Estimated by a model fitted to DFT

monoclinic HfO$_{2}$ [P2$_{1}$/c], interstitial Li atom neighboring an interstitial Li atom
functional: ML-HSE06
remark: shallow levels aren't counted
E(2+/0) - E$_{VBM}$: 4.99 eV

beta-Ga$_{2}$O$_{3}$ [C2/m], substitutional Ti on the Ga site neighboring an interstitial Be atom
functional: surrogate HSE06
remark: shallow levels aren't counted
E(2+/0) - E$_{VBM}$: 4.05 eV

3C-SiC [F$\bar{4}$3m], substitutional Ga on the Si site neighboring an interstitial Cr atom
functional: ML-HSE06
remark: shallow levels aren't counted
E(2+/1+) - E$_{VBM}$: 0.76 eV

Si, substitutional Sr atom neighboring an interstitial Cl atom
functional: ML-estimated HSE06
remark: shallow levels aren't counted
E(2+/1+) - E$_{VBM}$: 0.03 eV

corundum (Al$_{2}$O$_{3}$), substitutional As on the Al site neighboring substitutional Nb on the Al site
functional: ML-predicted HSE06
remark: shallow levels aren't counted
E(2+/1+) - E$_{VBM}$: 3.76 eV